Estimates, from a fitted model

# ML-estimated forbidden gap [eV]; ML-estimated highest Γ-point phonon frequency [cm⁻¹]; ML-estimated volume per atom [Å³]; ML-estimated thermal conductivity [W/mK]; ML-estimated Debye temperature θ_D [K]
AgAlIn4Se8: 1.50 361 27.3 1.1 191
AgS4SnY: 1.65 350 23.2 1.2 238
Ba1.7Sr0.3Si: 0.68 220 37.1 0.66 174
Bi0.04P1.96WO6: 2.87 1200 13.63 5.8 338
Na0.02Ni0.98S (Fm-3m): 0.38 332 14.07 14 378
Cd0.8Ca0.2HfO3: 4.50 751 12.62 2.0 424
Li0.05Cd3Ag1.95S4: 1.92 339 23.1 1.2 198
CuKS2: 1.46 406 23.4 1.4 240
Ba8S18Sb3Zn3 (P-6): 2.60 391 26.8 0.80 229
Li2Co0.65Cd0.35SnS4: 1.90 409 20.9 1.8 292
Sr2Ni0.12Zn0.88TeO6: 4.09 764 12.53 2.3 390
Ho8Sb2S15: 1.98 349 22.4 0.9 270
Al4.97Ga0.03HSe8: 3.11 996 24.1 2.0 234
FeSSb2: 0.33 336 20.4 4.2 294
GdRbS3Zn: 3.62 337 25.6 1.3 231
As2CeLi2: 0.74 348 21.0 3.7 305
Sn0.71Co0.29O2: 2.15 757 11.20 14 512
BiAg1.75Sb5.75O0.88Se10.12: 0.84 315 25.5 0.52 170
SrTe2H2O8: 3.70 1766 12.29 1.6 343
H6O6PdRb4: 2.56 2578 14.90 1.3 230
BaGeOS2: 3.69 779 24.3 1.4 241
YbNb0.8V0.2O4: 4.46 848 11.99 3.1 446
MgCd3.76Hg0.24Te5: 1.61 257 33.4 1.4 160
NaIr0.6Pt1.4Se4: 1.08 249 22.2 1.9 178